Within ML-r2SCAN+rVV10, the monolayer InSe/Ir(100) interface is found to have a unrelaxed work of separation of 2.04 J/m².
GaAlSe2S in P-3m1 was studied in ML-r2SCAN+rVV10, where its formation energy equals -0.89 eV/atom.